Estimates for ideal, clean interfaces

[surrogate r2SCAN+rVV10] 4H SiC(11-20) covered by Pnma NaMgF3(010): work of separation = 1.46 J/m²
[surrogate r2SCAN+rVV10] I4/mmm In(110) covered by Cmcm HfSi2(021): work of separation = 1.33 J/m²
[surrogate r2SCAN+rVV10] I41/amd Sn(110) covered by P4/mmm TiAl(001): work of separation = 3.2 J/m²
[surrogate r2SCAN+rVV10] Pm-3m Ba3SnO(111) covered by I41md NbP(101): work of separation = 2.16 J/m²
[surrogate r2SCAN+rVV10] Fm-3m Rh(100) on Pca21 PtGeSe(010) (remark: this method failed a lab check: work of separation): work of separation = 2.56 J/m²
[surrogate r2SCAN+rVV10] Ia-3 AgSbF6(100) covered by I4/mmm In(001) (remark: this method failed a lab check: work of separation): work of separation = 1.04 J/m²
[surrogate r2SCAN+rVV10] R-3m SnSb2Te4(0001) covered by P42/mnm CoGa3(111) (remark: this method failed a lab check: work of separation): work of separation = 0.75 J/m²
[surrogate r2SCAN+rVV10] P63/mmc Ti3AlC2(0001) covered by Im-3m Nb(110): work of separation = 4.47 J/m²
[surrogate r2SCAN+rVV10] Pnma IrGe(001) covered by Cmcm VB(010): work of separation = 4.65 J/m²
[surrogate r2SCAN+rVV10] Cmcm HfTe5(010) covered by Fm-3m Rh(111): work of separation = 1.37 J/m²
[surrogate r2SCAN+rVV10] P21212 Pd7Se4(110) covered by I4/mcm CoSn2(100): work of separation = 2.39 J/m²
[surrogate r2SCAN+rVV10] Fm-3m ThN(100) covered by Fm-3m Au(100): work of separation = 2.64 J/m²
[surrogate r2SCAN+rVV10] Pm-3m ScPt3(110) on Fm-3m Pd(111): work of separation = 3.67 J/m²
[surrogate r2SCAN+rVV10] Fd-3m Si(111) on P63/mmc InSe(0001): work of separation = 0.95 J/m²
[surrogate r2SCAN+rVV10] Im-3m Na(110) on Fm-3m NaI(110) (remark: this method failed a lab check: work of separation): work of separation = 0.23 J/m²
[surrogate r2SCAN+rVV10] Cu(111) coating on KMgF3(110) (remark: this method failed a lab check: a work of adhesion's change between two substrates): work of separation = 0.49 J/m²
[surrogate r2SCAN+rVV10] R-3m Bi2Se3(0001) on Fm-3m SrO(100): work of separation = 0.4 J/m²
[surrogate r2SCAN+rVV10] P-4m2 HgCdTe2(100) [zincblende (110)] covered by I-42d ZnSnP2(110): work of separation = 0.58 J/m²
[surrogate r2SCAN+rVV10] P63/mmc TlInS2(0001) covered by P63/mmc MoSe2(0001): work of separation = 0.25 J/m²
[surrogate r2SCAN+rVV10] P-31c Ti3O(10-10) on Pnma Ni3B(001): work of separation = 4.87 J/m²
[surrogate r2SCAN+rVV10] Cmce CoGe2(201) covered by P63/mmc Nb2GaC(0001): work of separation = 4.39 J/m²
[surrogate r2SCAN+rVV10] P4/nmm CuMnAs(001) covered by Im-3m W(111): work of separation = 4.29 J/m²
[surrogate r2SCAN+rVV10] P63/mmc Mo2GaC(0001) on Cmcm ZrSi(111): work of separation = 4.42 J/m²
[surrogate r2SCAN+rVV10] P-4m2 AlInAs2(112) [zincblende (110)] covered by Fm-3m Ag(100) (remark: this method failed a lab check: work of separation): work of separation = 1.19 J/m²